| Formula | Symmetry | Method | Predicted energy gap [eV] |
|---|---|---|---|
| KRb3H16Au4O16 | P-1 | ML-r2SCAN+rVV10 | 2.76 |